ML-r2SCAN+rVV10 gives 1L-SnO on a Ti3C2Cl2 electrode an unrelaxed work of separation W_sep of 0.2 J m-2.
ML-r2SCAN+rVV10 gives 1L-InSe on a Hf (0001) electrode an unrelaxed work of separation W_sep of 4.6 J m-2.
ML-r2SCAN+rVV10 gives 1L-phosphorene on an Os (0001) electrode an unrelaxed work of separation W_sep of 3.7 J m-2.
ML-r2SCAN+rVV10 gives 1L-PdS2 on a NbS2 electrode an unrelaxed work of separation W_sep of 0.3 J m-2.
ML-r2SCAN+rVV10 gives 1L-GaS on a CoSi2 (111) electrode an unrelaxed work of separation W_sep of 0.3 J m-2.
ML-r2SCAN+rVV10 gives 1L-WSSe (S side down) on a Ti2CCl2 electrode an unrelaxed work of separation W_sep of 0.3 J m-2.
ML-r2SCAN+rVV10 predicts that 1L-MoSSe (Se side down) on a VN (100) electrode has an unrelaxed work of separation W_sep of 0.6 J m-2.
ML-r2SCAN+rVV10 gives 1L-PdS2 on a Mo (111) electrode an unrelaxed work of separation W_sep of 5.3 J m-2.
ML-r2SCAN+rVV10 predicts that 1L-GaS on a Pb (111) electrode has an unrelaxed work of separation W_sep of 0.3 J m-2.
ML-r2SCAN+rVV10 gives monolayer PdS2 on ZrSiTe an unrelaxed work of separation W_sep of 0.3 J m-2.
ML-r2SCAN+rVV10 gives 1L-PtTe2 on a Zn (0001) electrode an unrelaxed work of separation W_sep of 0.6 J m-2.
ML-r2SCAN+rVV10 predicts that monolayer PtSe2 on IrO2(110) has an unrelaxed work of separation W_sep of 0.8 J m-2.
ML-r2SCAN+rVV10 gives 1L-Bi2Te3 on a Ru (10-10) electrode an unrelaxed work of separation W_sep of 3.3 J m-2.
ML-r2SCAN+rVV10 predicts that monolayer BiOCl on TaSe2 has an unrelaxed work of separation W_sep of 0.2 J m-2.
ML-r2SCAN+rVV10 predicts that 1L-SnSe2 on a Cu (110) electrode has an unrelaxed work of separation W_sep of 3.7 J m-2.
ML-r2SCAN+rVV10 predicts that 1L-SnS on a TaC (100) electrode has an unrelaxed work of separation W_sep of 0.8 J m-2.
ML-r2SCAN+rVV10 gives 1L-SnSe on a ZrSiS electrode an unrelaxed work of separation W_sep of 0.4 J m-2.
ML-r2SCAN+rVV10 predicts that monolayer HfS2 on Ti2CCl2 has an unrelaxed work of separation W_sep of 0.2 J m-2.
ML-r2SCAN+rVV10 predicts that 1L-WSi2N4 on a Rh (110) electrode has an unrelaxed work of separation W_sep of 0.8 J m-2.
ML-r2SCAN+rVV10 gives 1L-SnSe2 on a Zn (10-10) electrode an unrelaxed work of separation W_sep of 0.6 J m-2.
ML-r2SCAN+rVV10 predicts that monolayer PdSe2 on Cu(100) has an unrelaxed work of separation W_sep of 2.0 J m-2.
ML-r2SCAN+rVV10 gives 1L-WSe2 on a Ru (10-11) electrode an unrelaxed work of separation W_sep of 1.3 J m-2.
ML-r2SCAN+rVV10 gives 1L-antimonene on an Ir (110) electrode an unrelaxed work of separation W_sep of 3.7 J m-2.
ML-r2SCAN+rVV10 predicts that 1L-ZrSe2 on a ZrSiTe electrode has an unrelaxed work of separation W_sep of 0.3 J m-2.
ML-r2SCAN+rVV10 predicts that 1L-α-In2Se3 (tetrahedral In down) on a NbS2 electrode has an unrelaxed work of separation W_sep of 0.3 J m-2.
ML-r2SCAN+rVV10 predicts that 1L-Bi2Te3 on a NiTe2 electrode has an unrelaxed work of separation W_sep of 0.3 J m-2.
ML-r2SCAN+rVV10 predicts that 1L-Bi2Te3 on a VSe2 electrode has an unrelaxed work of separation W_sep of 0.3 J m-2.
ML-r2SCAN+rVV10 predicts that monolayer InSe on Ga(010) has an unrelaxed work of separation W_sep of 0.4 J m-2.
ML-r2SCAN+rVV10 gives 1L-ZrSe2 on a TaSe2 electrode an unrelaxed work of separation W_sep of 0.3 J m-2.
ML-r2SCAN+rVV10 predicts that 1L-TiS3 on a Re (0001) electrode has an unrelaxed work of separation W_sep of 3.8 J m-2.
ML-r2SCAN+rVV10 gives 1L-WSe2 on an Au (110) electrode an unrelaxed work of separation W_sep of 0.8 J m-2.
ML-r2SCAN+rVV10 gives 1L-Bi2Te3 on a TiS2 electrode an unrelaxed work of separation W_sep of 0.3 J m-2.